Machine-learning estimates, not calculations

Task: estimate the estimated HSE06 result for the nearest-neighbour pair of substitutional S on the C site and Y occupying one C site in 4H-SiC (remark: shallow levels aren't counted).
Answer: position of the +3/+2 level above the VBM 0.69 eV

Q: What does estimated r2SCAN give for Ta migration by the interstitial mechanism in ZrSiO4 in I41/amd (zircon-type, charge +5)?
A: The activation energy for migration is 1.08 eV.

Q: What does ML-predicted HSE06 give for the I_O-Ta_Al complex in α-Al2O3?
A: The binding energy (attraction positive) for I_O(+1) + Ta_Al(+2) → I_O–Ta_Al(+3) is -0.51 eV.

Q: What does ML-HSE06 give for a complex of a silicon atom occupying a hafnium site and strontium in place of one zirconium atom in Hf0.5Zr0.5O2 in hafnia's polar orthorhombic form, with Hf and Zr in alternate (001) planes?
A: The binding energy for E_F pinned at the host's own trapped hole's level is 0.38 eV.